Machine-learning estimates, not calculations

ML-predicted HSE06 gives I_int, q = -1 in HfO2 (monoclinic) a migration barrier of 1.72 eV. ML-predicted HSE06 gives the Al_Zr-S_O complex in monoclinic ZrO2 (space group P21/c) (remark: shallow levels aren't counted) a ε(+5/+3) referenced to the valence band edge of 1.11 eV.